Approximate values from a learned model for known or invented materials (not first-principles results):

With ML-DFT (r2SCAN), we obtain for In3Ag9Sb6Pb6S26 (P2_12_12) a valence-band hole effective mass of 1.59 m_e.
With ML-hybrid DFT (HSE06), we obtain for CaMgEr2Si2 (P-3m1) (remark: 4f levels left out) a predicted bandgap energy of 0.00 eV.
With ML-r2SCAN with HSE06 band edges, we obtain for the GaN(000-1)–TiCu2Al interface (remark: this method failed a lab check) an n-type Schottky barrier height of 0.91 eV.
With ML-DFT (r2SCAN), we obtain for amorphous (ZrO2)0.696(Y2O3)0.105(HfO2)0.122(SiO2)0.077 (remark: a learned potential made the glass) a static dielectric constant of 21.0.
With an ML model of the study of adsorption in HSE06 (starting from r2SCAN's structures), we obtain for the (110) surface of La2Pd3Bi2 (I213) an E_ads(H) from HSE06 of -0.37 eV.
With ML-r2SCAN+rVV10 with HSE06 band edges, we obtain for Al6Ge5(10-11) on top of LiAlSi(100), coincidence cell 2 a hole barrier from Al6Ge5 into LiAlSi of 0.06 eV.
With ML-DFT (r2SCAN), we obtain for the Nb2Pd6Pt(1 1 1) surface (C2/m) a surface energy σ of 2.01 J m⁻².
Calculations on AgSeS (P2_13) with ML-DFT (r2SCAN) yield an elastic shear modulus of 17.1 GPa.
Calculations on amorphous Ge86Ta14 with ML-DFT (r2SCAN) (remark: a learned potential made the glass) yield a volumetric mass density of 6.99 g/cm^3.
With ML-DFT (r2SCAN), we obtain for ordered CdTe0.8Se0.2 (P3m1) a valence-band hole effective mass of 0.75 m_e.
With ML-DFT (r2SCAN), we obtain for amorphous Ge41Te18Se41 (at.%) (remark: a learned potential made the glass) a static dielectric constant of 16.7.
With ML-r2SCAN+rVV10, we obtain for Ba3Sr2Sn10Ge10 (R-3m) an ω_p of 1.66 eV.